Ba$_3$Bi$_2$ (I$\bar{4}$2d)
functional: ML-DFT-r2SCAN
bulk modulus B$_0$: 24 GPa

Nb2TeSeI6 (No. 2)
functional: ML-r2SCAN+D4
bulk modulus B$_0$: 13 GPa

NdZnFeTiO$_6$ (Pc)
functional: ML-r2SCAN+U
bulk modulus B$_0$: 178 GPa

MgPt$_2$Cu$_3$ (P6/mmm)
functional: ML-DFT-r2SCAN
bulk modulus B$_0$: 157 GPa

GaIr2Te4 (P-1)
functional: ML-r2SCAN+rVV10
bulk modulus B$_0$: 79 GPa

Al3Fe5CoRu2Au (P2/m)
functional: ML-DFT-r2SCAN
bulk modulus B$_0$: 180 GPa

Pt$_4$CoAg$_2$Au$_5$ (Pmm2)
functional: ML-DFT-r2SCAN
bulk modulus B$_0$: 179 GPa

Y$_3$AlSi$_5$ON$_{10}$ (P2)
functional: ML-DFT-r2SCAN
bulk modulus B$_0$: 178 GPa

MnTeO$_3$ (Pbca)
functional: ML-r2SCAN+U
bulk modulus B$_0$: 67 GPa

Ge$_{31}$As$_{12}$ (R32)
functional: ML-r2SCAN+rVV10
bulk modulus B$_0$: 54 GPa

Rb3BrCl2F12 (P2/m)
functional: ML-r2SCAN+rVV10
bulk modulus B$_0$: 21 GPa

LiAg$_2$SbSeS$_3$ (Pc)
functional: ML-DFT-r2SCAN
bulk modulus B$_0$: 40 GPa

Ba6Ca4La5Se9S6 (R3m)
functional: ML-r2SCAN+rVV10
bulk modulus B$_0$: 56 GPa

GdMoB$_4$ (Pbam)
functional: ML-DFT-r2SCAN
bulk modulus B$_0$: 219 GPa

Sc$_5$AsTe$_4$ (I4/mmm)
functional: ML-r2SCAN+rVV10
bulk modulus B$_0$: 69 GPa

Al$_4$NiMg$_3$ (Amm2)
functional: ML-DFT-r2SCAN
bulk modulus B$_0$: 71 GPa